Estimated by a model fitted to DFT

| formula | space group | case | theory | result |
|---|---|---|---|---|
| Hf0.5Zr0.5O2 in hafnia's polar orthorhombic form, with Hf and Zr in alternate (001) planes | - | La on Hf's site next to Re on Zr's site | estimated HSE06 | charge-neutral pair binding energy 3.24 eV |
| diamond cubic Si | Fd-3m | single Na interstitial as a nearest neighbour of interstitial Li | estimated HSE06 | binding energy (positive if they attract) (Li_i(+1) + Na_i(+1) → Li_i–Na_i(+2)) -0.33 eV |
| bixbyite Sc2O3 | - | chlorine atom occupying an oxygen site next to a missing scandium atom | surrogate HSE06 | fixed-charge binding energy for Cl_O(+1) + v_Sc(-1) → Cl_O–v_Sc(0) 2.86 eV |
| monoclinic HfO2 | - | one W atom in place of a host Hf atom paired with Li substituting for Hf at nearest-neighbour distance | ML-predicted HSE06 | stabilization energy of the pair in Li_Hf(0) + W_Hf(+2) → Li_Hf–W_Hf(+2) 0.36 eV |
| zinc-blende SiGe | - | single Ga atom replacing Ge adjacent to Pt substituting for Ge, an ordered alloy | surrogate HSE06 | neutral complex dissociation energy 0.49 eV |
| 4H-SiC | - | 1NN complex of P occupying one Si site with K at an interstitial site | ML-estimated HSE06 | charge-conserving binding energy for P_Si(+1) + K_i(+1) → P_Si–K_i(+2) -0.48 eV |
| monoclinic ZrO2 | - | Ta substituting for Zr next to Sr occupying one Zr site | ML-HSE06 | binding energy (positive if they attract) (Sr_Zr(-2) + Ta_Zr(0) → Sr_Zr–Ta_Zr(-2)) 0.13 eV |
| α-quartz GeO2 | P3121 | single K interstitial and La substituting for Ge side by side | surrogate HSE06 | binding energy of the +1 complex 0.75 eV |
| 2H-MoS2 | P63/mmc | complex of the F_S substitutional defect and B occupying one Mo site at nearest-neighbour separation | estimated HSE06 | binding energy (attraction positive) for B_Mo(-1) + F_S(+1) → B_Mo–F_S(0) 1.3 eV |
| rutile TiO2 | - | Cl_i interstitial beside As substituting for O | surrogate HSE06 | binding energy (positive if they attract) (As_O(+3) + Cl_i(+1) → As_O–Cl_i(+4)) 0.43 eV |
| hafnon, HfSiO4 | - | F_O-Zr_Hf pair | ML-estimated HSE06 | binding energy of the complex formed via F_O(-1) + Zr_Hf(0) → F_O–Zr_Hf(-1) 0.27 eV |
| h-boron nitride | - | defect pair of a substitutional Be impurity at the B site and vanadium at an interstitial site | ML-predicted HSE06 | complex binding energy (energy cost of separating the pair) for Fermi energy at mid-gap 2.59 eV |
| β-Ga2O3 | - | P occupying one O site and Si occupying one Ga site side by side | ML-estimated HSE06 | binding energy associated with P_O(+3) + Si_Ga(+1) → P_O–Si_Ga(+4) -1.23 eV |
| wurtzite ZnO | - | indium on the zinc site paired with substitutional niobium on the zinc sublattice | ML-predicted HSE06 | binding energy (positive if they attract) (between neutral defects) -0.4 eV |
| cubic In2O3 | - | W substituting for In next to one Ca atom in place of a host In atom | ML-estimated HSE06 | binding energy for Ca_In(-1) + W_In(+3) → Ca_In–W_In(+2) 1.35 eV |
| hexagonal La2O3 | - | interstitial Ni atom and substitutional Ga on the La site side by side | ML-HSE06 | energy gain upon Ga_La(-2) + Ni_i(-1) → Ga_La–Ni_i(-3) 0.71 eV |